| compound | space group | system | theory | remark | result |
|---|---|---|---|---|---|
| Zn2Mo3O8 | P63mc | Cu on Zn's site | an ML model of the study of a defect (r²SCAN, against HSE06's band edges) | further charges may be stable | formation energy of the defect with the Fermi level at mid-gap, under growth conditions that favour it 0.73 eV |
| ordered Hg0.5Mg0.5Se | Pna2_1 | Se_Hg center, growth conditions most conducive to defect formation | ML-r²SCAN+rVV10 with HSE06 band edges | further charges may be stable | midgap formation energy 1.48 eV |
| CdGaPS | P2_1/c | Ag_Cd center | an ML model of the study of a defect (r²SCAN, against HSE06's band edges, with one trapped carrier's self-interaction removed) | further charges may be stable | formation energy of the defect with the Fermi level at mid-gap, under growth conditions that favour it 0.45 eV |
| silver tetrathioarsenate (Ag3AsS4) | Pmn2_1 | Ag_As center, growth conditions most conducive to defect formation | ML-r²SCAN with HSE06 band edges | further charges may be stable | midgap formation energy 1.96 eV |
| FrPtIO6 | P312 | Te_I center, growth conditions most conducive to defect formation | ML-r²SCAN with HSE06 band edges | further charges may be stable | midgap formation energy 0.11 eV |
| Ca3Ga2P4 | C2/c | Ho_Ca center, growth conditions most conducive to defect formation | ML-r²SCAN with HSE06 band edges | further charges may be stable | midgap formation energy 0.90 eV |
| Ca2In2O5 | P2_1/c | V_Ca center, growth conditions most conducive to defect formation | ML-r²SCAN with HSE06 band edges | further charges may be stable | midgap formation energy 2.28 eV |
| YZr2Pt3Sb3Te | Cc | Cl on Te's site, in the growth that favours it most | ML-r²SCAN with HSE06 band edges | further charges may be stable | midgap formation energy 1.63 eV |